These calculated values have been blurred a little, so none is exact.

We report the approximate r2SCAN+rVV10 work of separation for a Ti2O(10-10) [P-3m1]/Mn2Au(110) [I4/mmm] junction as about 4.0 J/m².
The vacancy formation energy that approximate r2SCAN meta-GGA assigns to Pt-vacancy-assisted migration of Pt-site Ti in Pt (platinum) (remark: The lowest form has the vacancy as far from the guest as the definition allows, so they may repel, and be kept together only by the definition) is 1.2 eV.
Approximate r2SCAN meta-GGA predicts the segregation energy (from the interior of Ge) for C in place of Ge at the interface of GaAs on Ge(001) (1.55×10¹⁴ per cm²) to be -0.38 eV.
The approximate r2SCAN meta-GGA segregation energy (from the interior of Si0.5Ge0.5) for tin substituted for germanium or silicon at the interface of Si0.5Ge0.5 grown on Si(001) (areal density 1.69 × 10¹⁴ cm⁻²) (remark: the alloy is an ordered stand-in) is about -0.1 eV.
Based on approximate PBE0, the binding energy (positive if they attract) (Si_Ga(+1) + v_Ga(-3) → Si_Ga–v_Ga(-2)) for Si replacing Ga neighboring a missing Ga atom (SiGa–VGa) in InGaZnO4 (IGZO) (#10, alloy in an ordered configuration) (remark: Si_Ga–v_Ga can rearrange into a lower defect; v_Ga can rearrange into a lower defect) is estimated at 1.2 eV.
The value we adopt for the approximate PBE0 transition level above valence band (+1/0) of S replacing N neighboring Si replacing Al (SN–SiAl) in AlN (aluminum nitride) is about 3.98 eV.
According to approximate r2SCAN meta-GGA, the segregation energy (from the interior of GaAs) for Se in place of As at the interface of AlAs on GaAs(001) (0.78×10¹⁴ per cm²) equals about -0.02 eV.
[approximate HSE06 hybrid DFT] The binding energy (positive if they attract) (between neutral defects) for substitutional Al neighboring the C self-interstitial (Al_C–C_i) in C (carbon) (#227) is about 2.79 eV.
In this work, the shift of the electron barrier for Ga substituting for Si in plane 4 (site 1, 4 Si neighbors) at the a-Zr0.50Si0.50/Si interface, sample 1 at the approximate r2SCAN (VASP, relaxed, k points: 6) level is about 0.5 eV.
In this work, the shift of the electron barrier for P substituting for Si in atomic plane 3 of the interface between amorphous Ti0.50(Si,Ge)0.50 and Si0.5Ge0.5 (site 1, coordinated by 2 Ge and 2 Si, sample 12) at the approximate r2SCAN (Ansatz, on VASP's structure) level is -0.74 eV.
Q: What is the approximate r2SCAN+rVV10 with HSE06 band edges hole barrier from the lower sheet into the upper for the 2D heterostructure ZnPS3/PbI2 (remark: this method failed a lab check: barrier for holes)? A: 0.1 eV.
For Au(001)/rock salt-structured NaCl(001), the approximate r2SCAN+rVV10 with HSE06 band edges electron barrier is about 3.6 eV.
The approximate r2SCAN meta-GGA transition level above valence band (+2/+1) for N replacing O neighboring Y replacing Hf (NO–YHf) in ordered Hf0.5Zr0.5O2 (#7, alloy in an ordered configuration) (remark: N_O–Y_Hf(+1) is lower with its parts further apart) is 1.5 eV.
For the binding energy (positive if they attract) (Fermi level at mid-gap) of substitutional Al neighboring substitutional Bi (AlSi–BiSi) in Si (silicon), approximate HSE06 hybrid DFT yields 0.64 eV.
Within the approximate r2SCAN meta-GGA approximation, the segregation energy (from the interior of In0.5Ga0.5As) for N replacing As at the interface between In0.5Al0.5As and the In0.5Ga0.5As(001) substrate (areal density 0.72 × 10¹⁴ cm⁻²) takes the value -0.66 eV.
Here the binding energy (positive if they attract) (between neutral defects) for Mn replacing Ga neighboring Zn replacing Ga (MnGa–ZnGa) in GaN (gallium nitride) is given by approximate HSE06 hybrid DFT as 1.2 eV.
Going by approximate r2SCAN+rVV10 with HSE06 band edges, the hole barrier from the lower sheet into the upper for the 2D heterostructure ScOBr/CdBr2 (remark: this method failed a lab check: barrier for holes) should be -0.08 eV.
